Machine-learning estimates (not simulated directly):

When a (112)-oriented Ga<sub>5</sub>ZnP surface in P4/mmm is calculated with ML-RPBE, the DFT (RPBE) adsorption energy for O* is -0.09 eV. When the (0001) surface of Ni3FeSe8 in P-3m1 is calculated with an ML model of the study of adsorption in HSE06 (starting from r²SCAN+rVV10's structures), the HSE06 ΔE<sub>ads</sub>(H) is 0.21 eV. When a (111)-oriented Hf<sub>2</sub>Zr<sub>4</sub>Ni<sub>2</sub>Pt<sub>3</sub> surface in P2/m is calculated with ML-r2SCAN, the F adsorption energy (r2SCAN) is -2.74 eV. We ran ML-RPBE on the (01-14) surface of Li3GeTe2 in P-3m1 and found that its OH adsorption energy (RPBE) is -0.50 eV. We ran ML-RPBE on the (001) surface of Y4MgCuTc6 in P-42m and found that its DFT (RPBE) adsorption energy for N* is -1.42 eV. When a (10-14)-oriented Sn<sub>2</sub>SbSe surface in R-3m is calculated with ML-RPBE, the DFT (RPBE) adsorption energy for H* is 0.39 eV. When a (02-21)-oriented Bi<sub>3</sub>S<sub>8</sub> surface in R-3 is calculated with ML-RPBE, the OH adsorption energy (RPBE) is 0.55 eV. We ran ML-RPBE on a (11-20)-oriented HgAl<sub>4</sub>Sb<sub>4</sub>S surface in R3m and found that its OH adsorption energy (RPBE) is -0.58 eV. We ran an ML model of the study of adsorption in HSE06 (starting from r²SCAN's structures) on a (0001)-oriented LaMg<sub>7</sub>Mn<sub>5</sub>Co<sub>35</sub> surface in P-62m and found that its HSE06 ΔE<sub>ads</sub>(H) is -0.71 eV. When a (100)-oriented Gd<sub>3</sub>CCl<sub>3</sub> surface in I4<sub>1</sub>32 is calculated with ML-RPBE, the DFT (RPBE) adsorption energy for H* is -0.38 eV. When a (0001)-oriented K<sub>2</sub>AuZn<sub>2</sub> surface in P3m1 is calculated with an ML model of the study of adsorption in HSE06+D4 (starting from r²SCAN's structures), the ΔE<sub>ads</sub>(CH<sub>3</sub>) at the HSE06-D4 level is 0.65 eV. When the (001) surface of Ta3Mo3C in P4/mmm is calculated with ML-r2SCAN, the Cl adsorption energy (r2SCAN) is -2.06 eV. When a (310)-oriented NaLiMgSiS<sub>2</sub>O<sub>2</sub> surface in Cmc2<sub>1</sub> is calculated with ML-RPBE, the DFT (RPBE) adsorption energy for H* is 0.94 eV. When the (001) surface of Co3Zn5 in P4/mmm is calculated with an ML model of the study of adsorption in HSE06+D4 (starting from r²SCAN's structures), the ΔE<sub>ads</sub>(CO) at the HSE06-D4 level is -0.74 eV. We ran ML-r2SCAN on the (100) surface of CrFeAl in Amm2 and found that its H adsorption energy (r2SCAN) is -0.56 eV. We ran ML-RPBE on a (101)-oriented SrIr surface in Imma and found that its CO adsorption energy (RPBE) is -2.04 eV.